| Compound | Theory | Remark | Electron barrier from the first layer into the second [eV] |
|---|---|---|---|
| interface of Hg0.375Zn0.625S0.125Te0.875 with Al0.1875In0.8125As, strained to InAs (001) | ML-HSE06 + SOC | this method failed a lab check | -0.5 |
| AlSb/GaAs on In0.3125Ga0.6875Sb(001) | ML-HSE06 + SOC | this method failed a lab check | -1.3 |